Estimated by a model fitted to DFT

{"formula": "tetragonal PbTiO₃ (210)/tetragonal AlInAs₂ (100) [zincblende (110)] interface", "xc": "estimated r²SCAN+rVV10", "W_sep [J/m^2]": 0.97}